Estimates, from a fitted model

# ML-estimated Poisson coefficient; ML-estimated average atomic volume [Å³]; ML-estimated Debye temperature [kelvins]
YEu2SbO6 = 0.30, 14.62, 350
FePt0.8Sb0.2 (P4/mmm) = 0.34, 14.44, 270
Zr2V2C3N = 0.22, 10.98, 730
HfIn4C4N = 0.28, 15.04, 330
Ca3.3Eu0.7In3Ge4 = 0.24, 25.1, 230
Sn0.7Pb0.3 = 0.35, 29.3, 150
Mo2Si = 0.28, 14.34, 540
MnAlPd2 = 0.37, 14.63, 280
LaB2 = 0.18, 14.05, 530
Zn2Al = 0.30, 15.51, 350
Ge0.1Si0.9C1.017B0.015 = 0.16, 10.56, 1000
AlTi2Cr2C3 = 0.20, 10.82, 730
inverse perovskite AlTi3N = 0.29, 13.89, 510
BaNd2O4 = 0.28, 16.95, 350
Al2BaEr2S7 = 0.27, 23.1, 290
WTiHfC3 = 0.21, 10.99, 610
NdSrB5O10 = 0.27, 10.69, 550
La2NbDyO7 = 0.27, 14.33, 420
Ca5Nb9Ge9 = 0.24, 19.60, 350
Yb7P3O18 = 0.29, 11.92, 420
HfCo3 = 0.35, 12.90, 320
SiC1.017Mn0.003B0.012 (No. 186) = 0.17, 10.43, 1100
Rh2CI7 = 0.28, 34.2, 120
SnGa2CaS5 = 0.27, 22.9, 270